Surrogate-model predictions

* ordered Hf0.5Zr0.5O2 in No. 7, pair made of S replacing O and Al replacing Zr, ordered mixed crystal: estimated HSE06 (remark: shallow levels aren't counted) transition level above valence band (+5/+3) 1.33 eV
* alpha-quartz silicon dioxide, pair made of Sb replacing Si and Be replacing Si: ML-HSE06 (remark: shallow levels aren't counted) transition level above valence band (-1/-3) 6.55 eV
* cubic yttrium(III) oxide, pair made of Na replacing Y and F replacing O: ML-HSE06 (remark: shallow levels aren't counted) transition level above valence band (+1/0) 0.74 eV
* rhombohedral lanthanum aluminum oxide in No. 167, pair made of Mg replacing Al and Fe replacing La: estimated HSE06 (remark: shallow levels aren't counted) transition level above valence band (+2/+1) 0.15 eV
* argutite (germanium oxide), pair made of B replacing Ge and As replacing Ge: ML-estimated HSE06 (remark: shallow levels aren't counted) transition level above valence band (+1/0) 0.27 eV
* monoclinic zirconium oxide in No. 14, pair made of Sr replacing Zr and Lu replacing Zr: ML-HSE06 (remark: shallow levels aren't counted) transition level above valence band (-1/-3) 1.66 eV
* wurtzite GaN in P63mc, vacancy of Ga next to interstitial Be: ML-predicted HSE06 (remark: shallow levels aren't counted) transition level above valence band (+2/+1) 0.02 eV
* monoclinic HfO2 in P21/c, Nb on Hf's site next to Zr on Hf's site: surrogate HSE06 (remark: shallow levels aren't counted) transition level above valence band (0/-1) 4.5 eV